Crystal, Space group, Theory, Remark, Result
α-GdB3O6, -, ML-r²SCAN+U, -, compression modulus 126 GPa
Sr3GdSb3, C2, ML-hybrid DFT (HSE06), -, estimated energy gap 0.92 eV
TiAl(101) on BaWO4(001) (scheelite structure), -, ML-r²SCAN+rVV10, this method failed a lab check, work of separation (WoS) 1.13 J/m2
GePtO4, I41md, ML-r²SCAN+U, without LO-TO splitting, highest optical phonon frequency at Γ 807 1/cm
glassy 60.2SiO2·32.3MgO·7.5Sc2O3, -, ML-DFT (r2SCAN), a learned potential made the glass, estimated E_g including tail states 4.34 eV
VMg6O8, No. 118, ML-r²SCAN+U and HSE06, -, electronic part of the relative permittivity (ε_el) 3.32
glassy Si0.77Ta0.14Ga0.09O0.83N0.797, -, ML-r²SCAN with HSE06's shift, a learned potential made the glass; this method failed a lab check, estimated optical gap E_opt from Tauc extrapolation 3.79 eV
Ti2CuS4, No. 164, ML-DFT (r2SCAN), -, estimated energy gap 0.00 eV
CdMg2O3, No. 71, ML-r²SCAN+U and HSE06, -, static k value 14.4
"a-Al2O3/largely disordered LaMo interface, with 2 O/nm² at the interface", -, ML-DFT (r2SCAN), a learned potential made the glass, rigid work of separation 3.37 J/m2
Al0.5625Ga0.4375As0.9375P0.0625/Al0.5Ga0.5As0.25Sb0.75 on AlAs0.25Sb0.75(001), -, ML-HSE06 + spin-orbit coupling, this method failed a lab check, CBM of Al0.5Ga0.5As0.25Sb0.75 relative to Al0.5625Ga0.4375As0.9375P0.0625 0.50 eV
Mg4SbAsI2, No. 1, ML-hybrid DFT (HSE06), -, estimated energy gap 2.42 eV